Properties predicted by machine learning for possibly hypothetical materials (not first-principles results).

compound  space group  functional  result
STe  C2  ML-GW (G₀W₀@r2SCAN)  predicted direct band gap with SOC 1.7 eV
C16H12N3S4Re  P4/nmm  ML-r2SCAN+rVV10  crystal binding energy relative to isolated atoms 5.1 eV per atom
AgGeO5V  C2/c  ML-hybrid DFT (HSE06)  normal-incidence reflectance below the band gap 0.13
CoW2Zn6  R-3m  ML-DFT (PBEsol)  density of states at the Fermi energy 0.45 per eV per atom
CHoRu3  Pm-3m  ML-DFT (r2SCAN)  lowest plasmon frequency 12 eV
Ga11Mg6Pd3Ta  P-3m1  ML-DFT (r2SCAN)  V/N 18 Å3/atom
AlLaSnY  F-43m  ML-DFT (r2SCAN)  transverse sound velocity 2.2 km s⁻¹
CsUF6  R-3  ML-r2SCAN+U shifted to the HSE06 gap  direct-transition absorption onset at α = 1 × 10⁴ cm⁻¹ 7.1 eV